Estimates for ideal, clean interfaces

Crystal; Functional; Remark; Ideal work of separation [J m⁻²]
P3₂21 SiO₂ (011̄1) with a Fm3̄m Co₂MnGa (110) overlayer; ML-estimated r2SCAN+rVV10; this method failed a lab check: work of separation; 1.71
P63mc Ru7B3(0001) on P63/mmc BN(0001); ML-estimated r2SCAN+rVV10; this method failed a lab check: work of separation; 1.08